Q: What does ML-r2SCAN meta-GGA give for KAg3Si2 (Imm2)?
A: The elastic constant (C33) is 97 GPa.

Q: What does ML-r2SCAN+rVV10 give for Sn3TeS2 (P-6m2)?
A: The elastic constant (C33) is 57 GPa.

Q: What does ML-r2SCAN meta-GGA give for Ba3YGd2O9 (P-3m1)?
A: The elastic constant (C33) is 180 GPa.

Q: What does ML-r2SCAN meta-GGA give for CaMgZnGa2 (Cm)?
A: The elastic constant (C33) is 105 GPa.